Crystal & Space group & Case & Method & Remark & Result \\
\hline
(PS2)(S12) & R-3m & substitutional C impurity at the P site & an ML model of the study of a defect (r²SCAN+rVV10, against HSE06's band edges) & further charges may be stable & ΔH_f of the defect at E_F = E_VBM + E_g/2 in its most favorable growth limit 1.43 eV \\
ordered Dy2Te0.5Se2.5 & Fdd2 & substitutional Sr impurity at the Dy site & an ML model of the study of a defect (r²SCAN+rVV10, against HSE06's band edges, with one trapped carrier's self-interaction removed) & further charges may be stable & ΔH_f of the defect at E_F = E_VBM + E_g/2 in its most favorable growth limit 0.51 eV \\
ordered CuGaTe0.5S1.5 & C2 & substitutional Co impurity at the Ga site, in the growth that favours it most & ML-r²SCAN with HSE06 band edges & further charges may be stable & midgap formation energy 0.14 eV \\
AgNiO3·H2O & Pnma & vacancy on the Ag sublattice, in the growth that favours it most & ML-r²SCAN+rVV10 with HSE06 band edges & further charges may be stable & midgap formation energy 1.69 eV \\
SrSe2O6 & Cmcm & H in an interstitial position, in the growth that favours it most & ML-r²SCAN with HSE06 band edges & further charges may be stable & midgap formation energy 0.79 eV \\
rhombohedral double perovskite Ba2BiSbO6 & - & substitutional Pb impurity at the Bi site, in the growth that favours it most & ML-r²SCAN with HSE06 band edges & further charges may be stable & midgap formation energy -0.29 eV \\
CeO2 & C2/m & Ca on O's site, in the growth that favours it most & ML-r²SCAN with HSE06 band edges & further charges may be stable & midgap formation energy 2.49 eV \\
ScPdSb & F-43m & Se on Sb's site, in the growth that favours it most & ML-r²SCAN with HSE06 band edges & further charges may be stable & midgap formation energy 1.59 eV \\
K2MnS2 & Ibam & Mn self-interstitial, in the growth that favours it most & ML-r²SCAN+rVV10 with HSE06 band edges & further charges may be stable & midgap formation energy 2.14 eV \\
Ni2SiO4 & Pbca & In on Ni's site & an ML model of the study of a defect (r²SCAN, against HSE06's band edges, with one trapped carrier's self-interaction removed) & further charges may be stable & ΔH_f of the defect at E_F = E_VBM + E_g/2 in its most favorable growth limit 1.24 eV \\
ZnBeS2 & Pmc21 & substitutional As impurity at the S site & an ML model of the study of a defect (r²SCAN, against HSE06's band edges, with one trapped carrier's self-interaction removed) & further charges may be stable & ΔH_f of the defect at E_F = E_VBM + E_g/2 in its most favorable growth limit 0.63 eV \\
BaThN2 & P63/mmc & Th-on-Ba antisite defect, in the growth that favours it most & ML-r²SCAN with HSE06 band edges & further charges may be stable & midgap formation energy -0.87 eV \\
ordered Cd0.75Zn0.25Te & P-43m & substitutional Al impurity at the Zn site, in the growth that favours it most & ML-r²SCAN+rVV10 with HSE06 band edges & further charges may be stable & midgap formation energy -0.14 eV \\
Cu2GeTeS2 & Imm2 & substitutional W impurity at the Cu site & an ML model of the study of a defect (r²SCAN, against HSE06's band edges) & further charges may be stable & ΔH_f of the defect at E_F = E_VBM + E_g/2 in its most favorable growth limit 3.85 eV \\
ordered Ba0.8Sr1.2ZnO3 & P1 & substitutional Li impurity at the Zn site, in the growth that favours it most & ML-r²SCAN with HSE06 band edges & further charges may be stable & midgap formation energy -0.43 eV \\
SiNiS6O21 & P-1 & H in an interstitial position & an ML model of the study of a defect (r²SCAN, against HSE06's band edges) & further charges may be stable & ΔH_f of the defect at E_F = E_VBM + E_g/2 in its most favorable growth limit 1.21 eV \\
Tl5SnAs3S & P1 & Zn on Tl's site & an ML model of the study of a defect (r²SCAN, against HSE06's band edges) & further charges may be stable & ΔH_f of the defect at E_F = E_VBM + E_g/2 in its most favorable growth limit 0.97 eV \\
Ga3AlSb4 & P-43m & Ga on Al's site, in the growth that favours it most & ML-r²SCAN+rVV10 with HSE06 band edges & further charges may be stable & midgap formation energy -0.04 eV \\
Ba3MgTa2O9 & P-3m1 & Br on O's site, in the growth that favours it most & ML-r²SCAN with HSE06 band edges & further charges may be stable & midgap formation energy 1.57 eV \\
C6O2F4 & P21/c & substitutional Cl impurity at the O site & an ML model of the study of a defect (r²SCAN+rVV10, against HSE06's band edges) & further charges may be stable & ΔH_f of the defect at E_F = E_VBM + E_g/2 in its most favorable growth limit 1.89 eV \\
KSi2P3 & C2/c & substitutional Al impurity at the Si site & an ML model of the study of a defect (r²SCAN, against HSE06's band edges) & further charges may be stable & ΔH_f of the defect at E_F = E_VBM + E_g/2 in its most favorable growth limit 0.56 eV \\
Ni(BrO3)2 & Pa-3 & O vacancy, in the growth that favours it most & ML-r²SCAN with HSE06 band edges & further charges may be stable & midgap formation energy 1.15 eV \\
CdSiAsP & I212121 & substitutional S impurity at the P site, in the growth that favours it most & ML-r²SCAN with HSE06 band edges & further charges may be stable & midgap formation energy 0.92 eV \\
Be3MnSe4 & I-42m & substitutional Sn impurity at the Mn site, in the growth that favours it most & ML-r²SCAN+rVV10 with HSE06 band edges & further charges may be stable & midgap formation energy 2.00 eV \\